Estimated by a model fitted to DFT

Crystal & Theory & Remark & Result \\
\hline
Im-3m Nb(110) on Fm-3m Pd(100) & ML-estimated r²SCAN+rVV10 & - & separation work 5.42 J/m^2 \\
double perovskite Ca$_3$WO$_6$(001) grown on rhombohedral SrCN$_2$(01-12) & ML-estimated r²SCAN+rVV10 & - & separation work 0.89 J/m^2 \\
Fe(110) coating on WO$_3$(010) & ML-estimated r²SCAN+rVV10 & this method failed a lab check: a work of adhesion's change between two substrates & ideal work of separation (W$_{sep}$) 1.48 J/m^2 \\
fcc Al(110) grown on cubic KZnF$_3$(110) & ML-estimated r²SCAN+rVV10 & this method failed a lab check: work of separation & separation work 1.16 J/m^2 \\
fcc Cu(110) grown on orthorhombic CuTe(001) & ML-estimated r²SCAN+rVV10 & - & separation work 1.17 J/m^2 \\
Nb(110) coating on MoN(10−11) & ML-estimated r²SCAN+rVV10 & this method has passed no lab check, and failed one on pairs that react & ideal work of separation (W$_{sep}$) 4.35 J/m^2 \\
bcc W(110) grown on TaN(10-10) [P-6m2] & ML-estimated r²SCAN+rVV10 & - & separation work 3.47 J/m^2 \\
cubic Ho$_2$O$_3$(110) grown on rhombohedral LaAlO$_3$(10-14) & ML-estimated r²SCAN+rVV10 & - & separation work 1.91 J/m^2 \\
C15 NdPt$_2$(100) grown on tetragonal Cr$_5$B$_3$(101) & ML-estimated r²SCAN+rVV10 & - & separation work 4.18 J/m^2 \\
cubic CuBr(110) grown on trigonal Si$_3$N$_4$(10-10) & ML-estimated r²SCAN+rVV10 & - & separation work 1.25 J/m^2 \\
cubic ZnS(111)A grown on cubic C(111) & ML-estimated r²SCAN+rVV10 & - & separation work 2 J/m^2 \\
orthorhombic CaNb$_2$O$_4$(100) grown on tetragonal AlGaAs$_2$(100) [zincblende (110)] & ML-estimated r²SCAN+rVV10 & - & separation work 0.97 J/m^2 \\
C40 NbGe$_2$(0001) grown on rhombohedral Al$_2$O$_3$(0001) & ML-estimated r²SCAN+rVV10 & this method failed a lab check: work of separation & separation work 1.44 J/m^2 \\
tetragonal Sr$_2$Nb$_5$O$_9$(001) grown on tetragonal Ti$_5$Si$_4$(001) & ML-estimated r²SCAN+rVV10 & - & separation work 2.03 J/m^2 \\
barium nickelate (11-20) covered by boron(01-12) & ML-estimated r²SCAN+rVV10 & - & separation work 2.79 J/m^2 \\
orthorhombic RuB$_2$(110) grown on orthorhombic Pd$_7$Se$_4$(110) & ML-estimated r²SCAN+rVV10 & - & separation work 2.74 J/m^2 \\
tetragonal Pd$_4$Se(001) grown on fcc Al(100) & ML-estimated r²SCAN+rVV10 & - & separation work 4.29 J/m^2 \\
hexagonal Pd$_2$Si(0001) grown on rhombohedral Ge$_4$As$_2$Te$_7$(0001) & ML-estimated r²SCAN+rVV10 & this method failed a lab check: work of separation & separation work 1.12 J/m^2 \\
trigonal Ti$_3$O(10-10) grown on tetragonal FePd(101) & ML-estimated r²SCAN+rVV10 & - & separation work 3.54 J/m^2 \\
L12 NbRh$_3$(110) grown on tetragonal AlGaAs$_2$(100) [zincblende (110)] & ML-estimated r²SCAN+rVV10 & this method failed a lab check: work of separation & separation work 3.54 J/m^2 \\
cubic ThN(100) grown on kesterite Cu$_2$ZnGeTe$_4$(001) & ML-estimated r²SCAN+rVV10 & this method failed a lab check: work of separation & separation work 1.91 J/m^2 \\
hexagonal Ti$_2$InN(0001) grown on hexagonal GaN(0001)A & ML-estimated r²SCAN+rVV10 & this method failed a lab check: work of separation & separation work 4.87 J/m^2 \\
hexagonal HfB$_2$(11-20) grown on orthorhombic BaAg$_2$(121) & ML-estimated r²SCAN+rVV10 & - & separation work 2.15 J/m^2 \\
bcc Nb(111) grown on fcc Cu(111) & ML-estimated r²SCAN+rVV10 & - & separation work 3.37 J/m^2 \\
P42/mnm CoGa3(001) on P6/mmm LaGa2(10-12) & ML-estimated r²SCAN+rVV10 & - & separation work 2.5 J/m^2 \\
hexagonal LaZn$_5$(0001) grown on monoclinic NbSb$_2$(10-1) & ML-estimated r²SCAN+rVV10 & - & separation work 1.75 J/m^2 \\
tetragonal CuAu(110) grown on hexagonal Zr$_5$Si$_3$(10-10) & ML-estimated r²SCAN+rVV10 & - & separation work 3.48 J/m^2 \\
cubic BaSnO$_3$(110) grown on orthorhombic Pb$_3$O$_4$(100) & ML-estimated r²SCAN+rVV10 & - & separation work 1.28 J/m^2 \\
cubic SrF$_2$(110) grown on cubic Rb$_2$Te(111) & ML-estimated r²SCAN+rVV10 & - & separation work 0.27 J/m^2 \\
rhombohedral La$_4$Ti$_3$O$_{12}$(01-12) grown on olivine-type BeAl$_2$O$_4$(100) & ML-estimated r²SCAN+rVV10 & - & separation work 2.38 J/m^2 \\
bcc W(100) grown on hexagonal TiB$_2$(10-11) & ML-estimated r²SCAN+rVV10 & - & separation work 4.91 J/m^2 \\
orthorhombic AuSn$_4$(010) grown on monoclinic Ag$_2$SiS$_3$(001) & ML-estimated r²SCAN+rVV10 & this method failed a lab check: work of separation & separation work 0.46 J/m^2 \\